# Predictions of a model fitted to DFT

[ML-DFT-r2SCAN] CrCsO6V (Ima2), neutral vacancy on the O sublattice, O-rich: E_form = 0.93 eV
[ML-DFT-r2SCAN] O4SnZr (I4_1/a), neutral vacancy on the O sublattice, O-rich: E_form = 3.85 eV
[ML-DFT-r2SCAN] Co2Se2Tl (I4/mmm), neutral vacancy on the Co sublattice, Co-rich: E_form = 0.04 eV
[ML-DFT-r2SCAN] Al10Co6Cu9Y15 (Cmcm), neutral vacancy on the Cu sublattice, Cu-rich: E_form = 0.77 eV
[ML-DFT-r2SCAN] ordered Hg0.5Zn0.5S (Pnma), neutral vacancy on the Hg sublattice, Hg-rich: E_form = 2.05 eV
[ML-DFT-r2SCAN] GePtSiSr (Cmcm), neutral vacancy on the Pt sublattice, Pt-rich: E_form = 2.97 eV
[ML-DFT-r2SCAN] Co2GePt5 (Pbam), neutral vacancy on the Co sublattice, Co-rich: E_form = 0.77 eV
[ML-DFT-r2SCAN] NiPt (P4/mmm), neutral vacancy on the Ni sublattice, Ni-rich: E_form = 1.10 eV